Learned estimates of DFT results for known or invented materials:

FeCoPt4 (space group P4/nmm) | ML-r²SCAN | shear modulus μ 94 GPa
HfZr12Ni3Ir3Au3(10-11) (space group R3) | ML-r²SCAN | work function Φ 3.56 eV